Formula; Symmetry; Case; Functional; Remark; Result
LaDy2Cu2Ir; I-4m2; -; ML-DFT-r2SCAN; -; rigidity modulus 22.3 GPa
ruthenium (Ru); P6_3/mmc; single gold impurity atom; ML-DFT-r2SCAN; -; solution enthalpy referenced to the pure solute element 1.45 eV
Hf3Si2 on GaN(000-1); -; -; ML-r²SCAN with HSE06 band edges; this method failed a lab check; n-SBH 0.76 eV
crystalline Ru3Pd on amorphous HfO2 with 7 O/nm² between them; -; -; ML-DFT-r2SCAN; a learned potential made the glass; work of adhesion Wad for rigid separation 1.69 J m⁻²
Mg3In13; Amm2; (151) surface; ML-r²SCAN+rVV10; -; surface energy per unit area 0.55 J m⁻²
CoAs on Si(111); -; -; ML-r²SCAN with HSE06 band edges; this method failed a lab check; n-SBH 0.51 eV
IrCuZn4; Cmcm; -; ML-DFT-r2SCAN; -; predicted band gap Eg 0.00 eV
La3Rh4Ca13; Pm-3n; neutral Rh vacancy, Rh-rich; ML-DFT-r2SCAN; -; E_f 1.57 eV